Estimated by a model fitted to DFT

Crystal; Method; Remark; Work of separation [J/m²]
Pm-3m TiRu(100) on P63/mmc Zr(10-11); ML-estimated r2SCAN+rVV10; -; 5.49
hexagonal GaN(11-20)/CdP2(110); ML-estimated r2SCAN+rVV10; -; 0.88
Imm2 Cu2SnTe3(101) on P-3m1 PtSe2(0001); ML-estimated r2SCAN+rVV10; -; 0.46
P6/mmm YB2(10-11) on P21/c TaON(100); ML-estimated r2SCAN+rVV10; this method failed a lab check: work of separation; 1.79
Si(110)/AlGaAs2(100) [zincblende (110)]; ML-estimated r2SCAN+rVV10; -; 2.46
BaNbO3(111)/SrSn(001); ML-estimated r2SCAN+rVV10; -; 1.35
LaCu2(0001)/Nb4AlC3(0001); ML-estimated r2SCAN+rVV10; -; 3.58
Ni(111)/MnPd(110); ML-estimated r2SCAN+rVV10; -; 3.73
R-3c LaAlO3(10-14) on R-3m Sr3V2O8(01-12); ML-estimated r2SCAN+rVV10; -; 1.27
Amm2 BaTiO3(010) on R-3c AlF3(10-14); ML-estimated r2SCAN+rVV10; -; 1.45
Re-terminated rhenium diboride-type ReB2(0001)/Sc(0001) interface; ML-estimated r2SCAN+rVV10; this method has passed no lab check, and failed one on pairs that react; 4.47
Pt(001) on KCl(001) (rock salt structure); ML-estimated r2SCAN+rVV10; this method failed a lab check: a work of adhesion's change between two substrates; 0.54